{"formula": "Zr4AlN3", "sg": "P6_3/mmc, #194", "xc": "ML-r2SCAN", "bulk resistivity at room temperature [μΩ·cm]": 58}